Surrogate-model predictions

Formula, Space group, Case, Functional, Remark, Result
quartz (SiO2), "P3221, #154", F(i)-Fe(Si) complex, ML-HSE06 hybrid DFT, shallow levels aren't counted, transition level above valence band (-1/-2) 4.19 eV
zinc blende Si0.5Ge0.5, -, "F(i)-Al(Ge) complex, long-range-ordered alloy", estimated HSE06 hybrid DFT, shallow levels aren't counted, transition level above valence band (0/-2) 0.92 eV
β-Ga2O3, "C2/m, #12", "diffusion of oxygen-site bromine via oxygen vacancies, q=+1", surrogate r2SCAN meta-GGA, -, migration barrier 3.43 eV
m-ZrO2, -, Si(Zr)-Mo(Zr) complex, surrogate HSE06 hybrid DFT, -, binding energy (positive if they attract) (Mo_Zr(-1) + Si_Zr(-2) → Mo_Zr–Si_Zr(-3)) -0.28 eV